A fitted model's guesses for materials that may not exist.

We ran ML-HSE06 hybrid DFT on Gd$_{2}$Cd$_{2}$O$_{5}$ (space group Pnma) and found that its α$_{el}$ is 16.9 Å³ per formula unit.
We ran ML-r2SCAN meta-GGA on PtHf5 (space group P4/mcc) and found that its single-crystal elastic constant C11 is 186 GPa.
When Y$_{2}$Rh$_{3}$CuP$_{4}$ (space group P$\bar{4}$m2) is calculated with ML-r2SCAN meta-GGA, the absorptive part of the interband relative permittivity at 1.25 eV is 22.8.
When Ta$_{2}$SiB (space group P6$_{3}$/mmc) is calculated with ML-r2SCAN meta-GGA, the ω$_{p}$,max is 5.09 eV.
When Li$_{2}$HPO$_{3}$·H$_{2}$O (space group P2$_{1}$/c) (300 K) is calculated with ML-r2SCAN meta-GGA, the frequency at 50% cumulative lattice thermal conductivity is 55.8 cm-1.
We ran ML-r2SCAN with HSE06 band edges on the V$_{\mathrm{Ga}}$ defect in Mg$_{3}$InGaO$_{6}$ (space group R3m) (growth conditions most conducive to defect formation) (remark: further charges may be stable) and found that its energy of formation for net charge +1 with the electron chemical potential at the VBM is 4.67 eV.
We ran ML-r2SCAN meta-GGA on Pm$_{7}$Tm$_{6}$Si$_{3}$Ru$_{3}$Pt$_{18}$ (space group Pm) (remark: 4f moments left out) and found that its net magnetization is 0.001 μB per atom.
When ScAg$_{2}$Zn (space group P6$_{3}$/mmc) is calculated with ML-r2SCAN meta-GGA, the Debye temp. is 253 K.